Approximate values from a learned model for known or invented materials (not first-principles results).

LaNi2Al3 in P6/mmm, hexagonal; ML-r2SCAN; plasma frequency 4.58 eV
BeCdSn2N4 in I-4; ML-r²SCAN+rVV10; mean lattice thermal conductivity with one isotope of each element at 300 K by the Boltzmann equation in r2SCAN 20.9 W/(m K)
amorphous Si0.66Al0.34O1.22N0.41; ML-r²SCAN+rVV10 (remark: a learned potential made the glass); Young's modulus 129 GPa
Cu(001)/Mo2B(101) (CuAl2 structure) interface; ML-r²SCAN+rVV10 (remark: this method failed a lab check); work of separation 3.85 J/m²
Sn(100) [I41/amd] on La2Zr2O7(110) [Fd-3m]; ML-r²SCAN+rVV10 (remark: this method failed a lab check); work of separation 0.55 J/m²
amorphous TiO2-TeO2 (37 mol% TeO2, balance TiO2); ML-r²SCAN+rVV10 (remark: a learned potential made the glass); density 4.57 g/cm³
silver metavanadate in Cm, monoclinic, Mn_{V}; an ML model of the study of a defect (r²SCAN, against HSE06's band edges) (remark: further charges may be stable); defect's formation energy in mid-gap, under the growth that favours it 1.25 eV
Sr0.5Ca0.5TiO3/SrHf0.5Sn0.5O3 on Ba0.5Sr0.5ZrO3(001); an ML model of a dielectric-dependent hybrid+SOC (remark: this method failed a lab check); hole barrier from the first layer into the second 1.06 eV
HfZrOxNy glass (Hf:Zr = 91:9, O:N = 44:56); ML-r2SCAN (remark: a learned potential made the glass); static dielectric constant 26.1
Y12TiGe5 in P31m, trigonal; ML-r2SCAN; estimated band gap 0.00 eV
amorphous HfO2-SiO2-Ta2O5-Nb2O5 (35.4 mol% SiO2, 10.9 mol% Ta2O5 and 3.4 mol% Nb2O5, balance HfO2); ML-r2SCAN (remark: a learned potential made the glass); static dielectric constant 12.1
KAl2(PO4)2F·4H2O in Pba2, orthorhombic; ML-HSE06+D3; estimated band gap 7.30 eV